Machine-learning estimates, not calculations

ML-predicted r²SCAN+rVV10 run on film of zirconia (110) (Pca2₁) on cesium zirconium chloride (110) (Fm3̄m) finished: work of separation = 0.4 J/m²
ML-predicted r²SCAN+rVV10 run on film of YGe (010) (Cmcm) on AuZn (111) (Pm3̄m) finished: work of separation = 2.4 J/m²
ML-predicted r²SCAN+rVV10 run on film of zinc (0001) (P6₃/mmc) on Bi₂Te₂Se (0001) (R3̄m) (remark: this method failed a lab check: work of separation) finished: work of separation = 0.4 J/m²
ML-predicted r²SCAN+rVV10 run on Pm-3m CoAl(110) on Fm-3m Co2MnGa(110) finished: work of separation = 5 J/m²
ML-predicted r²SCAN+rVV10 run on film of tantalum (110) (Im3̄m) on HgCdTe₂ (112) (P4̄m2) [zincblende (110)] (remark: this method failed a lab check: work of separation) finished: work of separation = 2.2 J/m²
ML-predicted r²SCAN+rVV10 run on film of nickel germanide (101) (Pnma) on lutetium tantalate (010) (P2/c) (remark: this method failed a lab check: work of separation) finished: work of separation = 0.9 J/m²
ML-predicted r²SCAN+rVV10 run on film of hafnium oxide (110) (Pca2₁) on Cu₂SiS₃ (010) (Cc) finished: work of separation = 1.7 J/m²
ML-predicted r²SCAN+rVV10 run on I4/m Ta4N5(100) on P4/mmm BaNb7O9(001) finished: work of separation = 1.7 J/m²
ML-predicted r²SCAN+rVV10 run on P4/mmm FePt(001) on P212121 BaSiO3(001) (remark: this method failed a lab check: work of separation) finished: work of separation = 0.8 J/m²
ML-predicted r²SCAN+rVV10 run on film of bismuth telluride (0001) (R3̄m) on aluminum phosphide (100) (F4̄3m) finished: work of separation = 0.4 J/m²
ML-predicted r²SCAN+rVV10 run on Pm-3m BaNbO3(100) on Pm-3m HfRu(111) finished: work of separation = 2.6 J/m²
ML-predicted r²SCAN+rVV10 run on Pm-3m NbRh3(110) on Fm-3m Al(111) finished: work of separation = 4.8 J/m²